Machine-learning estimates, not calculations

In2O3 in Ia-3, Ge migration by the interstitial mechanism, bixbyite, charge +4; estimated r2SCAN meta-GGA; migration barrier: 1.48 eV
Si3N4 in P63/m, Zr migration by the interstitial mechanism, β-phase, charge +4; surrogate r2SCAN meta-GGA; migration barrier: 0.76 eV
gallium antimonide (GaSb), V_Ga-mediated Mo_Ga diffusion, doubly positive; estimated r2SCAN meta-GGA; migration barrier: 1.74 eV
Nb in Im-3m, Au migration by the vacancy mechanism, bcc, on Nb's site, paired with a vacancy of Nb; surrogate r2SCAN meta-GGA; migration barrier: 1.26 eV
rhombohedral lithium tantalate, interstitial Si diffusion, net charge +4; estimated r2SCAN meta-GGA; migration barrier: 2.73 eV
AlAs in F-43m, vanadium migration by the interstitial mechanism, zinc-blende, charge 0; surrogate r2SCAN meta-GGA; migration barrier: 1.5 eV
diamond-cubic carbon, V_C-mediated Hf_C diffusion, net charge 0; estimated r2SCAN meta-GGA; migration barrier: 9.33 eV
copper (Cu), V_Cu-mediated H_Cu diffusion; ML-estimated r2SCAN meta-GGA; migration barrier: 0.58 eV
Y3Al5O12 in Ia-3d, In migration by the interstitial mechanism, garnet, charge +1; ML-estimated HSE06 hybrid DFT; migration barrier: 0.67 eV
gallium arsenide (GaAs), V_As-mediated F_As diffusion, triply positive; ML-predicted r2SCAN meta-GGA; migration barrier: 2.25 eV
orthorhombic yttrium fluoride, interstitial Sc diffusion, triply positive; ML-r2SCAN meta-GGA; migration barrier: 2 eV
Cu2O in Pn-3m, Y migration by the interstitial mechanism, cuprite, charge +3; ML-predicted HSE06 hybrid DFT; migration barrier: 0.68 eV
magnesium oxide (MgO), interstitial Cl diffusion, singly positive; surrogate HSE06 hybrid DFT; migration barrier: 1.53 eV
ordered ferroelectric Hf0.5Zr0.5O2, interstitial As diffusion, triply positive; ML-estimated HSE06 hybrid DFT; migration barrier: 2.19 eV
cadmium telluride (CdTe), interstitial P diffusion, singly positive; surrogate r2SCAN meta-GGA; migration barrier: 0.6 eV
polar orthorhombic hafnium oxide, interstitial Si diffusion, doubly positive; ML-predicted r2SCAN meta-GGA; migration barrier: 1.76 eV
bixbyite yttrium oxide, V_Y-mediated W_Y diffusion, doubly negative; ML-HSE06 hybrid DFT; migration barrier: 2.96 eV
anatase titanium dioxide, interstitial W diffusion, doubly positive; surrogate HSE06 hybrid DFT; migration barrier: 1.95 eV
ZrO2 in P42/nmc, In migration by the interstitial mechanism, tetragonal, charge +3; ML-estimated HSE06 hybrid DFT; migration barrier: 2.17 eV
θ-alumina, V_O-mediated As_O diffusion, singly positive; surrogate r2SCAN meta-GGA; migration barrier: 2.76 eV
wurtzite beryllium oxide, interstitial As diffusion, singly negative; ML-HSE06 hybrid DFT; migration barrier: 1.25 eV
zinc telluride (ZnTe), V_Zn-mediated Zr_Zn diffusion, doubly negative; ML-estimated r2SCAN meta-GGA; migration barrier: 1.57 eV
zinc-blende ZnS, interstitial Ge diffusion, doubly positive; ML-predicted HSE06 hybrid DFT; migration barrier: 0.94 eV
4H-silicon carbide, interstitial Mg diffusion, doubly positive; ML-estimated r2SCAN meta-GGA; migration barrier: 2.46 eV
bixbyite scandium oxide, V_Sc-mediated Fe_Sc diffusion, triply negative; surrogate HSE06 hybrid DFT; migration barrier: 2.31 eV
silicon (Si), interstitial Cr diffusion, net charge 0; estimated HSE06 hybrid DFT; migration barrier: 0.95 eV
ZrSiO4 in I41/amd, Re migration by the interstitial mechanism, zircon-type, charge +1; ML-predicted HSE06 hybrid DFT; migration barrier: 1.39 eV
hexagonal lanthanum oxide, interstitial Sc diffusion, singly positive; ML-r2SCAN meta-GGA; migration barrier: 1.34 eV
rhombohedral lanthanum aluminate, interstitial vanadium diffusion, triply positive; estimated r2SCAN meta-GGA; migration barrier: 2.12 eV
rhombohedral yttrium oxyfluoride, interstitial Au diffusion, singly negative; ML-predicted HSE06 hybrid DFT; migration barrier: 1.4 eV
zinc selenide (ZnSe), V_Zn-mediated As_Zn diffusion, singly positive; surrogate HSE06 hybrid DFT; migration barrier: 2.21 eV
HfSiO4 in I41/amd, Mn migration by the interstitial mechanism, zircon-type, charge +2; ML-predicted HSE06 hybrid DFT; migration barrier: 0.48 eV